Calculated results with some random noise added

[approximate HSE06] zinc-blende ZnTe, nearest-neighbour pair of the Zn vacancy and the H interstitial: neutral-state association energy = 2.48 eV
[approximate HSE06] 4H-SiC [P63mc], P in place of one C atom beside substitutional B on the C sublattice: complex binding energy for total charge +1 = 0.73 eV
[approximate HSE06] rutile GeO2, O monovacancy adjacent to the O vacancy: defect-pair binding energy for v_O(0) + v_O(+1) → v_O–v_O(+1) = 1.93 eV
[approximate HSE06] diamond cubic Si [Fd-3m], first-neighbour pair formed by Sn occupying one Si site and the Sn_Si substitutional defect: neutral-state association energy = -0.3 eV
[approximate HSE06] monoclinic HfO2 [P21/c], Al substituting for Hf and substitutional Mg on the Hf site on neighbouring sites (remark: the host may rearrange around Al_Hf–Mg_Hf(0)): binding energy in the neutral charge state = 1.41 eV
[approximate r2SCAN] In2O3 [Ia-3], potassium migration by the interstitial mechanism, bixbyite, charge +1: long-range migration barrier (in all three dimensions) = 1.69 eV
[approximate HSE06] wurtzite AlN, Be_Al-Ti_Al complex: binding energy (positive if they attract) (Be_Al(-1) + Ti_Al(0) → Be_Al–Ti_Al(-1)) = 0.34 eV
[approximate HSE06] α-quartz SiO2 [P3221], nearest-neighbor pair of a Cu interstitial and Hf on the Si site: complex binding energy for total charge +2 = 0.48 eV
[approximate HSE06] HfSiO4, In interstitial carrying total charge +3, zircon-type: migration barrier (along [0 0 1]) = 0.95 eV
[approximate HSE06] anatase (TiO2), single N atom replacing O with N substituting for O as its nearest neighbour (remark: a level of N_O–N_O may be missing): fixed-charge binding energy (q = +4) = 4.24 eV
[approximate HSE06] bulk 2H-MoS2, O on the S sublattice next to an empty S lattice site: binding energy of the neutral pair = -0.16 eV
[approximate HSE06] B4 ZnO, empty O lattice site directly beside F occupying one O site: binding energy (Fermi level at the valence band's top) = -0.71 eV
[approximate HSE06] rutile SnO2 [P42/mnm], Sb atom occupying a Sn site next to substitutional Ta on the Sn sublattice: binding energy for E_F pinned at the valence band's top = -0.39 eV
[approximate HSE06] monoclinic ZrO2 [P21/c], La_Zr substitution next to a Ti_Zr substitution: -1/-2 charge-state transition energy above the VBM = 4.1 eV
[approximate r2SCAN] GaN [P63mc], Mn(i) [+2], wurtzite, unpaired electrons: 5: hopping barrier for long-range diffusion (within the (0 0 1) plane) = 1.83 eV
[approximate HSE06] germanium, nitrogen at a germanium site: thermodynamic charge transition level (+1/0) from the valence band = 0.17 eV
[approximate HSE06] HfZrO4 [Pc], vacant O site beside an O vacancy, an ordered alloy: binding energy (positive if they attract) (v_O(+1) + v_O(+1) → v_O–v_O(+2)) = -0.39 eV
[approximate HSE06] wurtzite BeO, nearest-neighbor pair of a H interstitial and a vacant Be site: transition level for +1/0 relative to the VBM = 0.62 eV
[approximate HSE06] InGaZnO4 [P2/m], 1NN complex of interstitial F with Si at a site normally held by Ga, an ordered alloy (remark: Si_Ga–F_i(+2) can rearrange into a lower defect; Si_Ga–F_i can rearrange into a lower defect; the host may rearrange around Si_Ga–F_i(+2)): transition level for +2/+1 relative to the VBM = -0.11 eV
[approximate HSE06] α-Al2O3, carbon at an aluminum site paired with substitutional gallium on the aluminum sublattice (remark: C_Al–Ga_Al(-4) has rearranged away from the named sites; the host may rearrange around C_Al–Ga_Al(-4); C_Al–Ga_Al(-4) may not be converged; C_Al–Ga_Al(-5) can rearrange into a lower defect; C_Al–Ga_Al(-5) has rearranged away from the named sites; the host may rearrange around C_Al–Ga_Al(-5); some electrons of C_Al–Ga_Al(-5) may be the host's own; C_Al–Ga_Al(-5) may not be converged): transition level below conduction band (-4/-5) = 0.32 eV
[approximate HSE06] cubic Y2O3 [Ia-3], nearest-neighbor pair of Zr on the Y site and substitutional Ca on the Y sublattice: stabilization energy of the pair in Ca_Y(-1) + Zr_Y(0) → Ca_Y–Zr_Y(-1) = -0.05 eV
[approximate r2SCAN] diamond, O_C–V_C pair carrying total charge -1, unpaired electrons: 3 (remark: The lowest form's or the saddle's largest moves, in the smaller cell and then in HSE06, add up to over 0.8 Å, so HSE06's value is less sure; If the spin changes on the way, to 1 unpaired electrons, the barrier in r2SCAN could be as low as 4.81 eV; If the spin changes on the way, to 1 unpaired electrons, the barrier in HSE06 could be as low as 5.16 eV): rate-limiting migration barrier (in all three dimensions) = 5.38 eV
[approximate HSE06] zinc-blende GaSb, interstitial Ag atoms [+1]: migration barrier (in all three dimensions) = 0.13 eV
[approximate HSE06] orthorhombic Si2N2O, one F atom in place of a host O atom adjacent to the B-on-Si substitution (remark: the host may rearrange around F_O(0)): binding energy, neutral complex from neutral partners = 6 eV